Estimates from a network trained on simulations for possibly hypothetical materials (not first-principles results).

With ML-r2SCAN with HSE06 band edges, we obtain for a TiRu contact on Ge(111) (remark: this method failed a lab check) an electron barrier of 0.50 eV. Calculations on I-42d CuInSe2(110) on Fd-3m Si(100), fit 3 with ML-r2SCAN+rVV10 (remark: this method failed a lab check) yield a work of separation of 1.39 J/m². Calculations on neutral Vac_{In} in Hf2 In2 N1 in P63/mmc (In-rich) with ML-r2SCAN yield a formation energy of 1.60 eV. With ML-r2SCAN+rVV10, we obtain for Fm-3m Pt(111) on F-43m AlSb(110) (remark: this method failed a lab check) a work of separation of 2.90 J/m². With ML-r2SCAN, we obtain for Co3 Ta1 in I4/mmm a plasma frequency of 4.06 eV. With ML-HSE06, we obtain for EuBF6 in P63/m an estimated band gap of 4.56 eV. Calculations on K_{Bi} in Bi2 K4 Zn1 in C2221 (in the growth that favours it most) with ML-r2SCAN+rVV10 with HSE06 band edges (remark: further charges may be stable) yield a formation energy with Fermi level in mid gap of 1.30 eV. With ML-HSE06 + SOC, we obtain for AlGaAs (Al content 43.75%)/InAsP (P content 62.5%) on a (001) In0.4375Ga0.5625P substrate (remark: this method failed a lab check) an electron barrier from the first layer into the second of -0.68 eV.